Surrogate-model predictions

surrogate r2SCAN+rVV10 gives fcc Ag(111)/orthorhombic BeSiN₂(010) (remark: this method failed a lab check: work of separation) a work per unit area to separate the interface into two free surfaces of 1.1 J/m2.
surrogate r2SCAN+rVV10 predicts that monoclinic Te₂O₅(001)/monoclinic Ta₂O₅(100) has a work per unit area to separate the interface into two free surfaces of 1.2 J/m2.